At the ML-r²SCAN+rVV10 level, amorphous W51Fe19Si19Ba11 oxide (remark: a learned potential made the glass) shows an energy of formation ΔE_f of -2.47 eV per atom.
According to ML-r2SCAN, amorphous Fe₇₂Ta₁₀P₁₈ (remark: a learned potential made the glass) has an energy of formation ΔE_f of -0.11 eV per atom.
At the ML-r²SCAN+rVV10 level, amorphous As₃₉Sb₂₀Se₄₁ (remark: a learned potential made the glass) shows an energy of formation ΔE_f of -0.03 eV per atom.
According to ML-r²SCAN+rVV10, amorphous (HfO₂)₀.₇₄₂(Y₂O₃)₀.₂₅₈ (remark: a learned potential made the glass) has an energy of formation ΔE_f of -3.77 eV per atom.
At the ML-r²SCAN+rVV10 level, amorphous Ca31As42Se27 (remark: a learned potential made the glass) shows an energy of formation ΔE_f of -0.90 eV per atom.
At the ML-r²SCAN+rVV10 level, amorphous Al₀.₈₅Ca₀.₁₅O₁.₁₂₇N₀.₁₉₉ (remark: a learned potential made the glass) shows an energy of formation ΔE_f of -2.94 eV per atom.
According to ML-r²SCAN+rVV10, amorphous (Al₂O₃)₀.₈₅(Li₂O)₀.₁₅ (remark: a learned potential made the glass) has an energy of formation ΔE_f of -3.14 eV per atom.
According to ML-r²SCAN+rVV10, amorphous Sb14Pb68S18 (remark: a learned potential made the glass) has an energy of formation ΔE_f of -0.16 eV per atom.
According to ML-r²SCAN+rVV10, amorphous (Y₂O₃)₀.₂₇₁(ZrO₂)₀.₄₉₆(La₂O₃)₀.₂₃₃ (remark: a learned potential made the glass) has an energy of formation ΔE_f of -3.76 eV per atom.
According to ML-r2SCAN, amorphous Y52Zr48 (remark: a learned potential made the glass) has an energy of formation ΔE_f of 0.17 eV per atom.
According to ML-r²SCAN+rVV10, amorphous Sc58Zr23B19 oxynitride with 6% N (remark: a learned potential made the glass) has an energy of formation ΔE_f of -3.42 eV per atom.
According to ML-r²SCAN+rVV10, amorphous Ga₃₇Ge₄₀Se₂₃ (remark: a learned potential made the glass) has an energy of formation ΔE_f of -0.15 eV per atom.
According to ML-r²SCAN+rVV10, amorphous (TiO₂)₀.₈₉(SiO₂)₀.₁₁ (remark: a learned potential made the glass) has an energy of formation ΔE_f of -3.25 eV per atom.
According to ML-r²SCAN+rVV10, amorphous Ga₃₁Se₆₉ (remark: a learned potential made the glass) has an energy of formation ΔE_f of -0.42 eV per atom.
At the ML-r²SCAN+rVV10 level, amorphous (Al₂O₃)₀.₄₀₂(ZrO₂)₀.₃₇₉(P₂O₅)₀.₁₁₄(SrO)₀.₁₀₆ (remark: a learned potential made the glass) shows an energy of formation ΔE_f of -3.23 eV per atom.
At the ML-r²SCAN+rVV10 level, amorphous Ge₉Si₂₆Se₆₅ (remark: a learned potential made the glass) shows an energy of formation ΔE_f of -0.34 eV per atom.
According to ML-r²SCAN+rVV10, amorphous B₀.₈₉Zr₀.₁₁O₁.₁₃₁N₀.₂₈₃ (remark: a learned potential made the glass) has an energy of formation ΔE_f of -2.29 eV per atom.
According to ML-r²SCAN+rVV10, amorphous (SiO₂)₀.₇₂₂(Na₂O)₀.₀₈₉(GeO₂)₀.₁₆₇(B₂O₃)₀.₀₂₂ (remark: a learned potential made the glass) has an energy of formation ΔE_f of -2.68 eV per atom.
According to ML-r²SCAN+rVV10, amorphous In₄₀Sb₂₅Se₃₅ (remark: a learned potential made the glass) has an energy of formation ΔE_f of -0.29 eV per atom.
At the ML-r²SCAN+rVV10 level, amorphous Mg48B44Si8 oxide (remark: a learned potential made the glass) shows an energy of formation ΔE_f of -2.81 eV per atom.
According to ML-r²SCAN+rVV10, amorphous (SiO₂)₀.₇₅₆(B₂O₃)₀.₁₀₅(Al₂O₃)₀.₀₅₈(ZrO₂)₀.₀₈₁ (remark: a learned potential made the glass) has an energy of formation ΔE_f of -2.95 eV per atom.
At the ML-r²SCAN+rVV10 level, amorphous La64Ti16Mo12Si8 oxide (remark: a learned potential made the glass) shows an energy of formation ΔE_f of -3.48 eV per atom.
According to ML-r²SCAN+rVV10, amorphous Ge₁₇P₁₁Te₄₀S₃₂ (remark: a learned potential made the glass) has an energy of formation ΔE_f of -0.06 eV per atom.
At the ML-r²SCAN+rVV10 level, amorphous Pb₀.₆₄Si₀.₂₁Sr₀.₁₅O₁.₁₂₁N₀.₀₅₉ (remark: a learned potential made the glass) shows an energy of formation ΔE_f of -1.98 eV per atom.
According to ML-r²SCAN+rVV10, amorphous (SiO₂)₀.₆(TiO₂)₀.₄ (remark: a learned potential made the glass) has an energy of formation ΔE_f of -3.06 eV per atom.
According to ML-r²SCAN+rVV10, amorphous Si₈₃C₁₁N₆ (at.%, ρ = 2.655 g/cm³) (remark: a learned potential made the glass) has an energy of formation ΔE_f of 0.15 eV per atom.
According to ML-r²SCAN+rVV10, amorphous (In₂O₃)₀.₂₆₆(GeO₂)₀.₃₈(SiO₂)₀.₃₅₄ (remark: a learned potential made the glass) has an energy of formation ΔE_f of -2.10 eV per atom.
According to ML-r²SCAN+rVV10, amorphous Si₃₆As₃₄Se₃₀ (remark: a learned potential made the glass) has an energy of formation ΔE_f of -0.11 eV per atom.
At the ML-r²SCAN+rVV10 level, amorphous Ni₃₀In₁₇Ge₂₁Te₃₂ (remark: a learned potential made the glass) shows an energy of formation ΔE_f of -0.12 eV per atom.
At the ML-r²SCAN+rVV10 level, amorphous Si₀.₆₉Ta₀.₃₁O₁.₀₃₃N₀.₇₄₈ (remark: a learned potential made the glass) shows an energy of formation ΔE_f of -2.10 eV per atom.
At the ML-r²SCAN+rVV10 level, amorphous (ZrO₂)₀.₈₂₂(Ta₂O₅)₀.₀₈₁(SnO₂)₀.₀₉₇ (remark: a learned potential made the glass) shows an energy of formation ΔE_f of -3.40 eV per atom.
At the ML-r²SCAN+rVV10 level, amorphous Hf33Zr29Sc27Al11 oxide (remark: a learned potential made the glass) shows an energy of formation ΔE_f of -3.68 eV per atom.